According to ML-HSE06 with spin–orbit coupling, InxGa1−xAs (x = 0.625)/In0.5Al0.5As0.6875Sb0.3125, pseudomorphic on Al0.25Ga0.75Sb(110) (remark: this method failed a lab check) has a ΔEv (In0.625Ga0.375As relative to In0.5Al0.5As0.6875Sb0.3125) of 0.02 eV. According to ML-HSE06 with spin–orbit coupling, Hg0.5Cd0.5Te/Hg0.6875Cd0.3125Te on CdTe(110) (remark: this method failed a lab check) has a ΔEv (Hg0.5Cd0.5Te relative to Hg0.6875Cd0.3125Te) of -0.09 eV. At the ML-HSE06 with spin–orbit coupling level, Si1−xGex (x = 0.5)/Sn, pseudomorphic on Si0.75Ge0.25(001) (remark: this method failed a lab check) shows a ΔEv (Si0.5Ge0.5 relative to Sn) of -0.63 eV. At the ML-HSE06 with spin–orbit coupling level, Cd0.75Mg0.25S/Si0.96875Sn0.03125 on Si0.25Ge0.75(001) (remark: this method failed a lab check) shows a ΔEv (Cd0.75Mg0.25S relative to Si0.96875Sn0.03125) of -1.50 eV. According to ML-HSE06 with spin–orbit coupling, Si1−xGex (x = 0.375)/Si0.21875Ge0.6875Sn0.09375, pseudomorphic on Si0.25Ge0.75(001) (remark: this method failed a lab check) has a ΔEv (Si0.625Ge0.375 relative to Si0.21875Ge0.6875Sn0.09375) of -0.47 eV. According to ML-HSE06 with spin–orbit coupling, Si1−xGex (x = 0.9375)/Si0.78125Ge0.125Sn0.09375, pseudomorphic on Ge(001) (remark: this method failed a lab check) has a ΔEv (Si0.0625Ge0.9375 relative to Si0.78125Ge0.125Sn0.09375) of 0.34 eV. At the ML-HSE06 with spin–orbit coupling level, InxAl1−xP (x = 0.25)/InxGa1−xP (x = 0.5), pseudomorphic on GaAs(001) (remark: this method failed a lab check) shows a ΔEv (In0.25Al0.75P relative to In0.5Ga0.5P) of -0.34 eV. According to ML-HSE06 with spin–orbit coupling, AlxGa1−xAs (x = 0.5)/In0.125Al0.875As0.375P0.625, pseudomorphic on Si0.25Ge0.75(001) (remark: this method failed a lab check) has a ΔEv (Al0.5Ga0.5As relative to In0.125Al0.875As0.375P0.625) of 0.49 eV.